crystal  space group  theory  estimated energy band gap [eV]
Pb19SnO20  P4  ML-HSE06  2.07
CsRbTiOSeS  R3m  ML-HSE06  2.69
Mg₃Cr₄(VO₄)₆  P-1  ML-HSE06  3.37
CuZnGa₂Si₃PbN₈  Pc  ML-HSE06  1.73
HfTiGeO6  P21212  ML-HSE06  4.40
Ca₃Ti₂ZrAs₆  C2/m  ML-HSE06  0.00
ZnGaAsS  Pmm2  ML-HSE06  1.49
K₃LiAl₃C₂O₈  Cmcm  ML-DD-r2SCANH with spin-orbit coupling  4.54
La₃TaO₇  Cmcm  ML-GW (G0W0@r2SCAN)  5.65
Ba₃Mo₂O₉  P6₃/mmc  ML-HSE06  3.94
MgB₁₂H₁₂ (magnesium dodecahydrododecaborate)  Cc  ML-HSE06  5.98
C₂₆H₆F₁₀N₂  P-1  ML-HSE06  1.95
Fe₃Sc₂Si₃O₁₂  Cc  ML-HSE06  3.54
SrLaCuScO5  Pbcm  ML-HSE06  3.14
Ac2O2(SiO3)  Cmcm  ML-HSE06  5.28
LaLu2N3  P31  ML-GW (G0W0@r2SCAN)  1.31
LiAgTiF₆  P321  ML-HSE06  4.22
Ca₂ZnIr₂  Fddd  ML-HSE06  0.00
CuReCl₆  P-1  ML-HSE06  1.65
RbNbO3  R3m  ML-HSE06  3.89
K₂CuO₂  P2₁/c  ML-HSE06  3.09
BaPbTe₄  C2  ML-HSE06 with spin-orbit coupling  0.66
Na₂ZnPbO₄  I-42m  ML-DD-r2SCANH with spin-orbit coupling  2.79
Si₇Hg₃Te₂Se₃  Pnma  ML-HSE06 with spin-orbit coupling  0.87